Properties predicted by machine learning for possibly hypothetical materials (not calculations):

amorphous Si45Hf38Ir17 oxide
functional: ML-r2SCAN+rVV10
remark: a learned potential made the glass
mass density (ρ): 5.70 g/cc

a-In-Al-Si-O (cation ratio In:Al:Si = 75:14:11)
functional: ML-r2SCAN+rVV10
remark: a learned potential made the glass
mass density (ρ): 5.96 g/cc